Fm-3m Pt(100) on P-3m1 Pr2O2Se(01-11) by ML-r2SCAN+rVV10 (remark: this method failed a lab check) -> work of separation per unit area 1.77 J m⁻²
film of Co2Si(001) on FeCo(110) by ML-r2SCAN+rVV10 (remark: this method failed a lab check) -> work of separation per unit area 4.61 J m⁻²
film of GdVO4(110) on NaH(100) by ML-r2SCAN+rVV10 (remark: this method failed a lab check) -> work of separation per unit area 0.56 J m⁻²
film of LaOCl(001) on AgCuS(110), fit 2 by ML-r2SCAN+rVV10 (remark: this method failed a lab check) -> work of separation per unit area 0.37 J m⁻²
film of CdBr2(0001) [4H polytype] on monoclinic BiVO4(010) by ML-r2SCAN+rVV10 (remark: this method failed a lab check) -> work of separation per unit area 0.25 J m⁻²
film of BaSiO3(001) on K2PdCl4(201), fit 2 by ML-r2SCAN+rVV10 (remark: this method failed a lab check) -> work of separation per unit area 0.36 J m⁻²
film of CoGe(100) on BiOBr(001) by ML-r2SCAN+rVV10 (remark: this method failed a lab check) -> work of separation per unit area 0.41 J m⁻²
film of trigonal SiO2(10-10) on NbSe2(0001) by ML-r2SCAN+rVV10 (remark: this method failed a lab check) -> work of separation per unit area 0.62 J m⁻²
Im-3m K(111) on Fm-3m MgO(100) by ML-r2SCAN+rVV10 (remark: this method failed a lab check) -> work of separation per unit area 0.19 J m⁻²
film of PtS2(0001) on Pt3Te4(0001) by ML-r2SCAN+rVV10 (remark: this method failed a lab check) -> work of separation per unit area 0.39 J m⁻²
C2/m CuNbO3(021) on Pnma InSbS3(001) by ML-r2SCAN+rVV10 (remark: this method failed a lab check) -> work of separation per unit area 0.54 J m⁻²
Fm-3m CoSi2(110) on Fm-3m ZrO2(111) by ML-r2SCAN+rVV10 (remark: this method failed a lab check) -> work of separation per unit area 1.21 J m⁻²
film of ZnSnF6(01-12) on rhombohedral Al2O3(11-23), fit 2 by ML-r2SCAN+rVV10 (remark: this method failed a lab check) -> work of separation per unit area 1.07 J m⁻²
film of SrMoO4(112) on WO3(001) by ML-r2SCAN+rVV10 (remark: this method failed a lab check) -> work of separation per unit area 0.67 J m⁻²
film of FeNi3(111) on PbI2(0001) by ML-r2SCAN+rVV10 (remark: this method failed a lab check) -> work of separation per unit area 0.59 J m⁻²
P63/mcm Zr5Si3(10-10) on Pnma Sr3SiO(010), fit 3 by ML-r2SCAN+rVV10 (remark: this method failed a lab check) -> work of separation per unit area 1.79 J m⁻²
film of SrCaSi(001) on MoSe2(0001) by ML-r2SCAN+rVV10 (remark: this method failed a lab check) -> work of separation per unit area 0.63 J m⁻²
Pm-3n W(100) on P4/mbm Hf3Ge2(100) by ML-r2SCAN+rVV10 (remark: this method failed a lab check) -> work of separation per unit area 4.75 J m⁻²
film of FeP2(010) on WSe2(0001) by ML-r2SCAN+rVV10 (remark: this method failed a lab check) -> work of separation per unit area 0.33 J m⁻²
film of Ba2BiSbO6(01-12) on SiGe(110) by ML-r2SCAN+rVV10 (remark: this method failed a lab check) -> work of separation per unit area 1.36 J m⁻²
film of TiB2(0001) on V2AlC(0001) by ML-r2SCAN+rVV10 (remark: this method failed a lab check) -> work of separation per unit area 6.96 J m⁻²
film of AgInS2(101) on GdVO4(100) by ML-r2SCAN+rVV10 (remark: this method failed a lab check) -> work of separation per unit area 0.61 J m⁻²
Pm-3m YbPd(110) on R-3 CrCl3(0001) by ML-r2SCAN+rVV10 (remark: this method failed a lab check) -> work of separation per unit area 1.16 J m⁻²
film of NiB(111) on PrMg(100) by ML-r2SCAN+rVV10 (remark: this method failed a lab check) -> work of separation per unit area 2.95 J m⁻²